Approximate values: calculated results with some random noise added.

The approximate r²SCAN result for the energy of segregation from the silicon interior to the interface of Zn in place of Ge or Si at the interface of Si on Si0.75Ge0.25(001) (0.83×10¹⁴ per cm²) (remark: the alloy is an ordered stand-in) is -0.18 eV.
Density functional theory with approximate r²SCAN puts the segregation energy from bulk In0.5Ga0.5P for Mg replacing Ga or In at the interface of In0.5Ga0.5P grown on GaAs(001) (0.78×10¹⁴ per cm²) at about -0.11 eV.
Approximate HSE energy of segregation from the silicon interior to the interface for tellurium occupying Ge or Si lattice sites at the interface of Si0.5Ge0.5 on (110)-oriented silicon (1.19×10¹⁴ per cm²) (remark: the alloy is an ordered stand-in): 0.0 eV.
If approximate r²SCAN is used for interstitial Na at the Si0.75Ge0.25/Si(001) interface (0.84×10¹⁴ per cm²) (remark: the alloy is an ordered stand-in), the resulting energy of segregation from the silicon interior to the interface is -0.19 eV.
The approximate HSE number for the segregation energy from bulk Si0.5Ge0.5 of Zn substituting for Ge or Si at the interface between Si0.5Ge0.5 and the Ge(001) substrate (1.55×10¹⁴ per cm²) (remark: the alloy is an ordered stand-in) is about -0.47 eV.
For gallium replacing germanium or silicon at the interface between the Ge layer and the Si0.25Ge0.75(001) substrate (0.79×10¹⁴ per cm²) (remark: the alloy is an ordered stand-in), the segregation energy from bulk Si0.25Ge0.75 expected from approximate r²SCAN is about -0.1 eV.
The segregation energy from bulk Si0.75Ge0.25 obtained with approximate r²SCAN for B in place of Ge or Si at the interface of Si on Si0.75Ge0.25(001) (0.83×10¹⁴ per cm²) (remark: the alloy is an ordered stand-in) is 0.04 eV.
The approximate r²SCAN data give the energy of segregation from the silicon interior to the interface for phosphorus occupying Ge or Si lattice sites at the interface of Si0.5Ge0.5 on (111)-oriented silicon (0.65×10¹⁴ per cm²) (remark: the alloy is an ordered stand-in) as 0.0 eV.
Method: approximate HSE; property: segregation energy from bulk In0.5Al0.5As; structure: Be replacing Al or In at the interface of In0.5Al0.5As grown on InP(001) (1.43×10¹⁴ per cm²); value: about -0.08 eV.
We report the approximate HSE energy of segregation from the germanium interior to the interface for the GaAs/Ge(110) heterojunction with Si replacing an interfacial Ge atom (1.46×10¹⁴ per cm²) as about -0.1 eV.
The approximate HSE number for the energy of segregation from the silicon interior to the interface of carbon occupying Ge or Si lattice sites at the interface of Si0.75Ge0.25 on (001)-oriented silicon (1.69×10¹⁴ per cm²) (remark: the alloy is an ordered stand-in) is about -0.05 eV.
Entry for H as an interstitial at the interface of Si0.5Ge0.5 on Si(001) (1.69×10¹⁴ per cm²) (remark: the alloy is an ordered stand-in): approximate HSE energy of segregation from the silicon interior to the interface = about 0.03 eV.
If you need the energy of segregation from the silicon interior to the interface for Be_Ge or Be_Si at the Ge/Si(001) interface (1.69×10¹⁴ per cm²), approximate r²SCAN gives about -1.09 eV.
For a system consisting of indium replacing germanium or silicon at the interface between the Ge layer and the Si0.25Ge0.75(001) substrate (1.59×10¹⁴ per cm²) (remark: the alloy is an ordered stand-in), the approximate r²SCAN segregation energy from bulk Si0.25Ge0.75 is -0.12 eV.
What does approximate HSE give for the energy of segregation from the silicon interior to the interface of boron occupying Ge or Si lattice sites at the interface of Si0.5Ge0.5 on (110)-oriented silicon (1.19×10¹⁴ per cm²) (remark: the alloy is an ordered stand-in)? about -0.26 eV.
